Estimates, from a fitted model

Table. ML-estimated melting point [kelvins].
Rb₂MgSi₅O₁₂ (Ia-3d) = 1449
La₁₀Zr₆Ge₂Te₂₁S₁₀ = 1530
Cl₂O₅ = 240
Rh₀.₉₄Re₀.₀₆ = 2040
SiIN = 1084
Cs2WO4 = 1103
RbMg2O = 1068
K₂Zn₅Sb₄ (Cmcm) = 925
CoSiTe = 1321
Ru₀.₉₅Fe₀.₀₅ = 2332
AlTeF₇ (Pc) = 622
Li6NCl3 = 949
Cr₂TeO₄ = 1705
AgSi₂ = 1031
MnCdGeTe4 = 944
P₁.₆₈Cr₀.₃₂S₃ = 749
K₀.₁₄Cs₀.₈₆Cl = 879
KFeGe = 1033
Sr7As6O22 = 1597
Ti₀.₃Mn₂.₇ = 1528
MgB₆ = 2121
La₂CdBr₂Cl₆ = 904
Bi2Se = 813
ErGa₆ = 857
Sr₃Sc₄O₉ = 2290
ZrSi₇Ga₃ = 1066
Ru₅Ge₃ = 1732
O₂Co₄P₃ = 1388
LiPrTeSe = 1524
Dy26Ni8Sn9 = 1416
Cd₀.₉₆Zn₀.₀₄Cl₂ = 838
O₆V₃Y = 2163